ML estimates for real and hypothetical materials.

We ran ML-r2SCAN+rVV10 with HSE06 band edges on a film of Ag(111) on calcite-structured MgCO3(10−14) and found that its n-type SBH is 2.68 eV.